Recall that the ML-estimated elastic constant C44 of Rh0.19Pd0.81 is 88 GPa.
Recall that the ML-estimated elastic constant C44 of Mg0.25Ca0.75F2 is 25.5 GPa.
Recall that the ML-estimated elastic constant C44 of YV (Im-3m) is 18.4 GPa.
Recall that the ML-estimated elastic constant C44 of ZnPd4 is 94 GPa.